| crystal | symmetry | case | method | remark | result |
|---|---|---|---|---|---|
| Y2Zr2Ru | C2/c | - | ML-DFT (r2SCAN) | - | plasma frequency ω_p 2.22 eV |
| Rb2MgAlSi2 | No. 115 | (112) facet | an ML model of the study of adsorption in HSE06+D4 (starting from r2SCAN's structures) | - | oxygen adsorption energy E_ads at the HSE06-D4 level -1.44 eV |
| Mg7Zr | No. 139 | (105) facet | ML-DFT (r2SCAN) | - | specific surface energy 0.89 J/m^2 |
| V10As7 | P-31m | (10-10) surface | ML-DFT (r2SCAN) | - | vacuum work function 4.68 eV |
| Mg2SeS | No. 26 | - | ML-r2SCAN+rVV10 | - | shear modulus 18.2 GPa |
| amorphous Y0.4B0.32Si0.28O0.62N0.68 | - | - | ML-r2SCAN+rVV10 | a learned potential made the glass | formation energy per atom -2.24 eV per atom |
| RhTe2/ZrS3 monolayer | - | - | ML-r2SCAN+rVV10 with HSE06 band edges | this method failed a lab check | Schottky barrier Φ_n 0.48 eV |
| K(110)/polar orthorhombic hafnia-structured HfO2(210) interface | - | - | ML-r2SCAN+rVV10 with HSE06 band edges | - | Schottky barrier Φ_n 1.37 eV |